Estimates for ideal, clean interfaces

[surrogate r2SCAN+rVV10] film of Zr3Si(110) on MoP(0001): work per unit area to separate the interface into two free surfaces = 4.9 J m⁻²
[surrogate r2SCAN+rVV10] film of LiGa(110) on Y5Ge3(10-10): work per unit area to separate the interface into two free surfaces = 1.8 J m⁻²
[surrogate r2SCAN+rVV10] P63/mmc La(0001) on R-3 BaSnF6(11-20) (remark: this method failed a lab check: work of separation): work per unit area to separate the interface into two free surfaces = 3.4 J m⁻²
[surrogate r2SCAN+rVV10] film of ScB12(111) on Na2Te(111) (remark: this method failed a lab check: work of separation): work per unit area to separate the interface into two free surfaces = 0.6 J m⁻²